Values estimated by a neural network for real and hypothetical materials (not first-principles results)

We ran ML-r²SCAN on C3 Sc1 Ta2 (P-3m1, trigonal) and found that its resistivity ρ at 300 K is 23 micro-ohm cm. We ran ML-r²SCAN on Ba3 Ga2 Ge5 V1 W1 (P-6c2, hexagonal) and found that its resistivity ρ at 300 K is 113 micro-ohm cm. When ZrTa2N (P4/nmm) is calculated with ML-r²SCAN, the resistivity ρ at 300 K is 34 micro-ohm cm. When YHoFeCoI2 (P-3m1) is calculated with ML-PBEsol + spin-orbit coupling, the resistivity ρ at 300 K is 132 micro-ohm cm. When Rh1 Ta1 Te2 (P2/c, monoclinic) is calculated with ML-PBEsol, the resistivity ρ at 300 K is 123 micro-ohm cm. We ran ML-r²SCAN on ordered Rb3.6Na2.4RaO (P4/mmm, tetragonal) and found that its resistivity ρ at 300 K is 23 micro-ohm cm. When Mg1 Ti4 U1 (F-43m, cubic) is calculated with ML-PBEsol, the resistivity ρ at 300 K is 128 micro-ohm cm. When C1 Sc3 (Pm-3m, cubic) is calculated with ML-r²SCAN, the resistivity ρ at 300 K is 68 micro-ohm cm. When Ta3La (Immm) is calculated with ML-r²SCAN, the resistivity ρ at 300 K is 63 micro-ohm cm. When ZrRh3Zn2 (P-3m1) is calculated with ML-r²SCAN, the resistivity ρ at 300 K is 12 micro-ohm cm. We ran ML-r²SCAN on Co1 La2 (P-1, triclinic) and found that its resistivity ρ at 300 K is 141 micro-ohm cm. We ran ML-r²SCAN on Ti3IrNi2 (I4mm) and found that its resistivity ρ at 300 K is 58 micro-ohm cm. We ran ML-PBEsol on Ca1 Co2 Eu3 Ge8 (C2/m, monoclinic) and found that its resistivity ρ at 300 K is 87 micro-ohm cm. When Ge3 P3 Sb1 Sn4 Ta3 (P2/m, monoclinic) is calculated with ML-PBEsol + spin-orbit coupling, the resistivity ρ at 300 K is 36 micro-ohm cm. We ran ML-r²SCAN on Ga1 Ir1 Sr2 (R3m, rhombohedral) and found that its resistivity ρ at 300 K is 29 micro-ohm cm. We ran ML-PBEsol on Ca3TbHf3Sn3Bi11 (P2/m) and found that its resistivity ρ at 300 K is 39 micro-ohm cm. We ran ML-r²SCAN on RhZn3As3 (P21) and found that its resistivity ρ at 300 K is 95 micro-ohm cm. When Al1 Ba8 Rh3 Sb4 (P3m1, trigonal) is calculated with ML-PBEsol, the resistivity ρ at 300 K is 149 micro-ohm cm. We ran ML-r²SCAN on Fe1 Si2 Ta2 (P4/mbm, tetragonal) and found that its resistivity ρ at 300 K is 59 micro-ohm cm. We ran ML-PBEsol on MnIn (Cm) and found that its resistivity ρ at 300 K is 70 micro-ohm cm. We ran ML-r²SCAN on Ir1 Nb4 Pt1 Si4 Ti2 (P-1, triclinic) and found that its resistivity ρ at 300 K is 78 micro-ohm cm. When Ge1 Zr2 (I4/mcm, tetragonal) is calculated with ML-r²SCAN, the resistivity ρ at 300 K is 23 micro-ohm cm. We ran ML-PBEsol + spin-orbit coupling on Mg2 Pt23 Ti3 (Pmmm, orthorhombic) and found that its resistivity ρ at 300 K is 32 micro-ohm cm. When Cu2 Sn1 (Pnma, orthorhombic) is calculated with ML-r²SCAN, the resistivity ρ at 300 K is 11 micro-ohm cm. When DyZrZn2Cu2 (P-62m) is calculated with ML-r²SCAN, the resistivity ρ at 300 K is 55 micro-ohm cm. We ran ML-r²SCAN on B4 Cr2 N4 Nb4 Zr1 (P-3m1, trigonal) and found that its resistivity ρ at 300 K is 54 micro-ohm cm. When Ir7 Re2 Ru3 (Amm2, orthorhombic) is calculated with ML-r²SCAN, the resistivity ρ at 300 K is 16 micro-ohm cm. We ran ML-r²SCAN on Co5 Nb1 (F-43m, cubic) and found that its resistivity ρ at 300 K is 49 micro-ohm cm. When Pd7ZnAs2 (Immm) is calculated with ML-PBEsol, the resistivity ρ at 300 K is 19 micro-ohm cm. We ran ML-PBEsol on Ta19VB15C4 (C2/m) and found that its resistivity ρ at 300 K is 26 micro-ohm cm. When B2 Co1 V2 (Immm, orthorhombic) is calculated with ML-PBEsol + spin-orbit coupling, the resistivity ρ at 300 K is 26 micro-ohm cm. We ran ML-PBEsol on YAg3 (P63/mmc) and found that its resistivity ρ at 300 K is 17 micro-ohm cm.